Rough figures, taken from calculations and perturbed at random

According to approximate DFT-HSE06, an Al_Hf-Liᵢ pair in monoclinic hafnium(IV) oxide (remark: some electrons of Al_Hf–Li_i(-1) may be the host's own) has a pairing energy (> 0 is attractive) for (Al_Hf-Liᵢ)′ formed from Al_Hf′ + Liᵢ× of 1.13 eV.